Estimated by a model fitted to DFT

monoclinic O2Zr (space group P21/c, No. 14), Ba_Zr–S_O complex; ML-predicted HSE06 (remark: shallow levels aren't counted); transition level ε(2+/0) measured from the VBM: 2.09 eV
cubic CdTe, Hf_Cd–Sb_Cd complex; ML-estimated HSE06; E_bind (isolated defects minus complex) for Hf_Cd^× + Sb_Cd^• ⇌ (Hf_Cd–Sb_Cd)^•: 0.15 eV
beta-N4Si3 (space group P63/m, No. 176), pair made of B on the Si site and an interstitial vanadium atom; ML-estimated HSE06; E_bind (isolated defects minus complex) for Fermi level in the middle of the gap: 1.7 eV
corundum (Al2O3), Si_O–H_i complex; ML-estimated HSE06 (remark: shallow levels aren't counted); transition level ε(0/-) measured from the VBM: 3.92 eV
SiC (space group F-43m), F migration by the vacancy mechanism, 3C, on C's site, paired with a vacancy of C, charge -1; ML-predicted HSE06; migration barrier: 3.98 eV
cubic SZn, Cu_Zn–Na_i complex; surrogate HSE06 (remark: shallow levels aren't counted); transition level ε(+/0) measured from the VBM: 0.37 eV
HfO2 (space group Pca21), Zr on Hf's site next to interstitial Cr; estimated HSE06; E_bind (isolated defects minus complex) for Zr_Hf^× + Cr_i^••• ⇌ (Zr_Hf–Cr_i)^•••: 0.05 eV
2H-MoS2 (space group P63/mmc, No. 194), C_i–H_i complex; estimated HSE06; E_bind (isolated defects minus complex) for C_i^× + H_i^× ⇌ (C_i–H_i)^×: 2.17 eV